Machine-learning estimates for real and hypothetical materials

crystal	space group	functional	estimated band gap [eV]
orthorhombic ThCa2Li4As4	Immm, no. 71	ML-DFT (r2SCAN)	0.65